A fitted model's guesses.

RbLi6BiO6 [R-3m] by ML-r2SCAN meta-GGA (remark: without LO-TO splitting) → highest optical phonon frequency at Γ 634 cm^-1
tetragonal Ca₃Mg₂O₄I₂ [I4/mmm] by ML-HSE06 hybrid DFT → electronic dielectric constant 3.65
rhombohedral LaGa₃ [R-3m] by ML-r2SCAN meta-GGA → free-carrier plasma frequency 3.41 eV
orthorhombic VN₂(101) surface [Pnnm] by ML-r2SCAN meta-GGA → r²SCAN ΔE_ads(H) -0.36 eV